## β-Ga₂O₃/β-Al₁.₂₅In₀.₅Ga₀.₂₅O₃ (substrate: β-Al₁.₂₅In₀.₂₅Ga₀.₅O₃(010))
an ML model of a dielectric-dependent hybrid with spin–orbit coupling results
remark: this method failed a lab check
electron barrier from β-Ga₂O₃ into β-Al₁.₂₅In₀.₅Ga₀.₂₅O₃: 0.4 eV

## SrSnO3/SrHf0.75Sn0.25O3 on NdScO3(001)
an ML model of a dielectric-dependent hybrid with spin–orbit coupling results
remark: this method failed a lab check
electron barrier from SrSnO₃ into SrHf₀.₇₅Sn₀.₂₅O₃: 2.4 eV

## LaGaO₃/PbSnO₃ (substrate: PbZr₀.₅Ge₀.₅O₃(001))
an ML model of a dielectric-dependent hybrid with spin–orbit coupling results
remark: this method failed a lab check
electron barrier from LaGaO₃ into PbSnO₃: -1.8 eV

## BaTiO₃/La₀.₅Bi₀.₅ScO₃ (substrate: Sr₀.₅Pb₀.₅Hf₀.₇₅Ti₀.₂₅O₃(001))
an ML model of a dielectric-dependent hybrid with spin–orbit coupling results
remark: this method failed a lab check
electron barrier from BaTiO₃ into La₀.₅Bi₀.₅ScO₃: 1.3 eV

## SrHfO3/LaInO3 on LaInO3(001)
an ML model of a dielectric-dependent hybrid with spin–orbit coupling results
remark: this method failed a lab check
electron barrier from SrHfO₃ into LaInO₃: -0.9 eV

## β-Al₀.₇₅Ga₁.₂₅O₃/β-Al₀.₇₅In₀.₂₅GaO₃ (substrate: β-Ga₂O₃(010))
an ML model of a dielectric-dependent hybrid with spin–orbit coupling results
remark: this method failed a lab check
electron barrier from β-Al₀.₇₅Ga₁.₂₅O₃ into β-Al₀.₇₅In₀.₂₅GaO₃: -0.3 eV

## β-Al₀.₂₅In₀.₂₅Ga₁.₅O₃/β-AlGaO₃ (substrate: β-Al₁.₅Ga₀.₅O₃(010))
an ML model of a dielectric-dependent hybrid with spin–orbit coupling results
remark: this method failed a lab check
electron barrier from β-Al₀.₂₅In₀.₂₅Ga₁.₅O₃ into β-AlGaO₃: 1.3 eV

## SrZr₀.₇₅Sn₀.₂₅O₃/Sr₀.₅Ca₀.₅Zr₀.₅Ti₀.₅O₃ (substrate: Sr₀.₅Pb₀.₅HfO₃(001))
an ML model of a dielectric-dependent hybrid with spin–orbit coupling results
remark: this method failed a lab check
electron barrier from SrZr₀.₇₅Sn₀.₂₅O₃ into Sr₀.₅Ca₀.₅Zr₀.₅Ti₀.₅O₃: -1.4 eV